Compound; Symmetry; Theory; Resistivity times mean free path along worst axis [×10⁻¹⁶ Ω m²]
hexagonal NdIrIn; P6_3/mmc, no. 194; ML-DFT-r2SCAN; 18
hexagonal Ba2IrPtP2; P-6m2, no. 187; ML-DFT-r2SCAN; 230
orthorhombic Ge3Ir2CuZn2Be; Amm2, no. 38; ML-DFT-r2SCAN; 30
tetragonal MgSiGe8Pt9; I4/mmm, no. 139; ML-DFT-r2SCAN; 38
trigonal TiNi3Al2; P-3m1, no. 164; ML-DFT-r2SCAN; 16
PdSc6S4; Cmcm; ML-r²SCAN+rVV10; 42
Sc5Mn3; P63/mcm; ML-DFT-r2SCAN; 43
Sr3Sc2HfAs6; C2/m; ML-r²SCAN+rVV10; 36
Ba5Pd2W; I4/mcm; ML-DFT-r2SCAN; 59
hexagonal YSnGe; P6_3/mmc, no. 194; ML-DFT-r2SCAN; 19
rhombohedral Tb28Nb2CoGe7Pt15; R-3m, no. 166; ML-DFT-r2SCAN; 54
orthorhombic Cd3RhRu4; Immm, no. 71; ML-DFT-r2SCAN; 37
rhombohedral V3Sn2; R-3m, no. 166; ML-DFT-r2SCAN; 60
VZnCl; Amm2; ML-DFT-r2SCAN; 300
monoclinic La5CdTe5; C2/m, no. 12; ML-r²SCAN+rVV10; 53
tetragonal SrLaMgMn; P4mm, no. 99; ML-DFT-r2SCAN; 51
PtGa; R-3m; ML-DFT-r2SCAN; 24
tetragonal Sc14SnGe6SeS6; P4mm, no. 99; ML-DFT-r2SCAN; 63
tetragonal LaPtB; P4_2/mmc, no. 131; ML-DFT-r2SCAN; 35
orthorhombic Ba2RhIrP2; Pmmm, no. 47; ML-DFT-r2SCAN; 126
monoclinic Pb3BSe6; P2_1/m, no. 11; ML-r²SCAN+rVV10; 287
Ta5RuPt4; P4/mmm; ML-DFT-r2SCAN; 20
tetragonal LiZr3Rh12; P4/mmm, no. 123; ML-DFT-r2SCAN; 11
Sm6Hf4Mn4Si4N9; I4/mmm; ML-DFT-r2SCAN; 217